Learned estimates of DFT results for known or invented materials.

With ML-r2SCAN+U, we obtain for the (01-12) face of CeV3B4O12 [R32, #155] a predicted energy gap at the surface of 0.90 eV.
Calculations on the (121) surface of Ba3Ti2B6O16 [P-1] with ML-r²SCAN yield a predicted energy gap at the surface of 2.64 eV.